Estimates, from a fitted model

The ML-estimated linear thermal expansion coefficient of Pb₀.₅Cd₀.₅Te is on the order of 20.4 ppm/°C. The ML-estimated room-temperature thermal conductivity of Tb₂SnSe₅ is on the order of 1.13 W m⁻¹ K⁻¹. The ML-estimated Debye temperature θ_D of MnAlAg is on the order of 342 K. The ML-estimated energy gap of Gd₃Mo(ClO₂)₃ is on the order of 3.28 eV. The ML-estimated Debye temperature θ_D of TlCd₂O₂ is on the order of 155 K. The ML-estimated refractive index n of Mg4P6N12O is on the order of 1.9. The ML-estimated Debye temperature θ_D of GdPt₆Ge₆ is on the order of 217 K. The ML-estimated static dielectric constant ε_s of B₀.₆Ga₀.₄ is on the order of 24.1. The ML-estimated heat of formation of CaV₂ is on the order of 0.27 eV/atom. The ML-estimated energy gap of K2In3Cs0.7Rb0.3Se6 is on the order of 2.27 eV. The ML-estimated energy gap of Ba1.2684BrH2.618Zn0.5436 is on the order of 3.86 eV. The ML-estimated Debye temperature θ_D of Sr₃ZrCuO₆ is on the order of 447 K. The ML-estimated heat of formation of Gd₄Te₃ is on the order of -1.58 eV/atom. The ML-estimated heat of formation of TmSi₂Sb₃Ni₂Au₃ is on the order of -0.34 eV/atom. The ML-estimated atomic volume of RbGd₂NaS₄ is on the order of 26.3 Å³/atom. The ML-estimated static dielectric constant ε_s of Cu2ZnGe1.8Si0.2O7 is on the order of 9.6.